# Approximate values from a learned model for possibly hypothetical materials (not calculations)

an ML model of the study of a defect (r²SCAN, against HSE06's band edges) predicts that an arsenic atom occupying a selenium lattice site in Be4Te3Se (P-4m2, no. 115) (remark: further charges may be stable) has a defect formation energy E_f (EF at midgap, most favorable chemical potentials) of -0.15 eV.
ML-r²SCAN with HSE06 band edges gives Nb on Ti's site in MgTiO3 (R3c) (remark: further charges may be stable) a (+/0) defect level above the top of the valence band of 4.38 eV.
ML-r2SCAN gives the (001) surface of Zr2WTi3 (I4/mmm) a workfunction of 3.26 eV.
ML-r2SCAN predicts that LiY2NbS6 (P2_1/c, no. 14) has a κL (avg., isotopically pure, 300 K, r2SCAN-BTE) of 1.50 W m⁻¹ K⁻¹.
ML-r²SCAN+rVV10 predicts that the (110) surface of CuAu2AsSe4 (I-4) has a surface energy σ of 0.34 J/m^2.
ML-r2SCAN predicts that the (010) surface of CuBeInTe3 (Cm) has an ionisation energy of 4.94 eV.
ML-HSE06+SOC gives an In0.375Al0.625As0.625P0.375/In0.125Al0.75Ga0.125As0.625Sb0.375 heterostructure grown on GaAs(001) (remark: this method failed a lab check) a conduction band lineup (second layer measured from the first layer) of -0.05 eV.
ML-RPBE gives NbIn (10-1) (C2/m, no. 12) a surface energy σ of 0.94 J/m^2.
ML-r²SCAN+U predicts that La4FeAl3O12 (R-3c, no. 167) has a mh of 3.2 m₀.
ML-r2SCAN gives the (101) surface of CsSr7YAs5P (P2221) an ionisation energy of 2.67 eV.
ML-r²SCAN, from the Fermi surface predicts that W2AlRh3 (P2_1/m, no. 11) has an average Drude plasma frequency of 4.06 eV.
ML-r2SCAN predicts that Pd3AuH (Pm-3m, no. 221) has an intraband plasma frequency of 5.40 eV.
ML-r2SCAN predicts that Sm2MgPtO6 (P2_1/c, no. 14) has a mh of 2.42 m₀.
ML-r2SCAN predicts that LaNbO4 (P2/c, no. 13) has an ion-clamped dielectric constant (r²SCAN) of 4.58.
ML-r2SCAN gives amorphous SiO2/HfO2 with a mixed-oxide dipole layer (50% V, 50% Zr) (remark: a learned potential made the glass; this method failed a lab check; the HfO2 is largely crystalline) a Vth shift of -0.164 V.
ML-HSE06+SOC gives an In0.125Ga0.875As0.875P0.125/indium arsenide heterostructure grown on GaSb(001) (remark: this method failed a lab check) a conduction band lineup (second layer measured from the first layer) of -0.18 eV.
ML-HSE06 predicts that a carbon monovacancy in Al4Si2C5 (P1, no. 1) (remark: further charges may be stable) has a (+/0) defect level above the top of the valence band of 1.75 eV.
ML-HSE06 gives Li8TiP3N (103) (P4_2mc, no. 105) (from the bulk band edges) an ionisation energy of 3.63 eV.
ML-r²SCAN with HSE06 band edges predicts that a TiPdGe/aluminum nitride (10-10) Schottky contact (remark: this method failed a lab check) has a φBn of 2.57 eV.
ML-r2SCAN predicts that Cu9Al2In (P4/mmm) has a predicted VBM–CBM gap of 0.00 eV.
ML-r²SCAN+rVV10 predicts that melt-quenched amorphous Si0.47La0.31Hf0.22Ox (remark: a learned potential made the glass) has an energy of formation of -3.41 eV atom⁻¹.
ML-r2SCAN gives amorphous SiO2/HfO2 with an oxide layer of 75% Gd and 25% Sr (remark: a learned potential made the glass; this method failed a lab check; the HfO2 is largely crystalline) a Vth shift of -0.671 V.
ML-r²SCAN+rVV10 predicts that Fm-3m TiC(100) on Cmcm ScSi(001) (remark: this method failed a lab check) has an ideal work of separation of 2.02 J/m^2.
ML-HSE06 predicts that an oxygen self-interstitial in SrNbVO6 (P2_1/c, no. 14) (remark: further charges may be stable) has a (+/0) defect level above the top of the valence band of 1.56 eV.